Approximate values from a learned model for materials that may not exist

[ML-r²SCAN] OGa4 (Imma, #74): E_f = -0.55 eV per atom
[ML-r²SCAN] Pd2IrF8 (P1, #1): predicted energy gap = 0.43 eV
[ML-r²SCAN] amorphous SiO2–HfO2 dielectric stack incorporating a layer of Gd–Ce–O with cation fractions of 75% Gd and 25% Ce (remark: a learned potential made the glass; this method failed a lab check; the HfO2 is largely crystalline): Vt shift = -0.478 V
[an ML model of the study of adsorption in HSE06+D4 (starting from r2SCAN's structures)] Ca2Rh3Ga5 (Ibam), (010) surface: energy of adsorption of SH from the D4-corrected HSE06 hybrid functional = -1.25 eV
[ML-r2SCAN+U+rVV10] ditellurium pentoxide (Pmmn, #59), at 300 kelvin: lattice thermal conductivity without isotope scattering = 6.0 W m⁻¹ K⁻¹
[ML-r²SCAN] Cu5Mg (P-62m, #189): shear modulus = 44.2 GPa
[ML-r2SCAN+rVV10 with HSE06 band edges] BaTiO3(11-20) (R3m) on a ZnGeP2(110) (I-42d) substrate: VBM of BaTiO3 relative to ZnGeP2 = -3.39 eV
[ML-r²SCAN] Sr2NbAl9Fe6 (P2/m, #10): shear modulus = 61 GPa
[ML-r²SCAN] Mg6ZnTa6 (Immm, #71): predicted energy gap = 0.00 eV
[ML-r2SCAN+rVV10] amorphous Sb38Ge12S25Te25 (remark: a learned potential made the glass): Young's modulus = 23.1 GPa
[ML-r²SCAN] Y2MgGe2 (P4/mbm, #127): bare plasma frequency ωpl = 2.62 eV
[ML-r²SCAN] BiGaTeO6 (Pna2_1, #33): shear modulus = 78 GPa
[ML-r2SCAN+rVV10] Zr8Ir3Au (R-3m): shear modulus = 51 GPa
[ML-r²SCAN] Na in Rh at 750 K: free energy of grain boundary segregation = -0.73 eV
[ML-r²SCAN] Nb (Im-3m), dilute W solute: impurity solution energy relative to its pure element = -0.05 eV
[ML-r2SCAN with HSE06 band edges] InGaP2(110) covered by HfNi2Ga (remark: this method failed a lab check): electron barrier height = 0.73 eV
[ML-r2SCAN+rVV10 with HSE06 band edges] Pna21 CdP2(010) on F-43m ZnTe(110): VBM of CdP2 relative to ZnTe = -0.01 eV
[ML-r²SCAN] Ti2TeO6 (P-31m), (10-11) surface: ionisation energy = 6.27 eV
[an ML model of a dielectric-dependent hybrid with spin–orbit coupling] BaTi0.5Ge0.5O3–Ba0.5Pb0.5Hf0.25Ti0.75O3 heterointerface, (001) orientation, at the in-plane lattice constant of PbTiO3 (remark: this method failed a lab check): CBM of Ba0.5Pb0.5Hf0.25Ti0.75O3 relative to BaTi0.5Ge0.5O3 = -1.07 eV
[ML-r²SCAN] a-ZrO2–TiV interface, with 2 O/nm² at the interface (remark: a learned potential made the glass): work of adhesion Wad for rigid separation = 4.34 J m⁻²
[ML-r2SCAN+rVV10] C9H18Cl2N6OS (P-1): E_f = -0.25 eV per atom
[ML-r²SCAN] Sr2Lu2O5 (Pnma, #62) (remark: without LO-TO splitting): maximum zone-center phonon frequency (no LO-TO splitting) = 659 1/cm
[ML-RPBE] Pt8AsTe7 (R3m, #160), (0001) surface plane: ΔE_H (RPBE) = 0.08 eV
[ML-r2SCAN+rVV10] Ir2P(111) (Fm-3m) with a Sr2B2O5(001) (P2_1/c) overlayer (remark: this method failed a lab check): work of separation W_sep = 1.12 J m⁻²
[ML-r2SCAN+rVV10] glassy SiHfON (22.5 at.% Si, 12.1 at.% Hf, 57.5 at.% O and 7.8 at.% N) (remark: a learned potential made the glass): density = 4.72 g/cm3
[ML-r²SCAN] CdNiO3 (R-3) (remark: without LO-TO splitting): maximum zone-center phonon frequency (no LO-TO splitting) = 648 1/cm
[ML-r2SCAN+rVV10] ML ZrS3 contacted by Cd(10-10): work of adhesion W_adh for rigid separation = 0.40 J m⁻²
[ML-r2SCAN+rVV10] glassy Te-Ag-Ga (16 at.% Ag and 5 at.% Ga, balance Te) (remark: a learned potential made the glass): formation energy per atom (E_form) = 0.04 eV per atom
[ML-r²SCAN] Fe2Co5Sn (Pbam, #55), (110) surface plane: electron work function = 4.42 eV
[ML-r²SCAN] Fe15Cu5Al9 (Cmmm, #65), (131) surface plane: electron work function = 4.64 eV
[ML-r2SCAN+rVV10] Sr2Ti12Al11Cu2Pt (P-3m1, #164): shear modulus = 59 GPa
[ML-r2SCAN+rVV10] W(110) (Im-3m) with a TbAs(100) (Fm-3m) overlayer (remark: this method failed a lab check): work of separation W_sep = 2.55 J m⁻²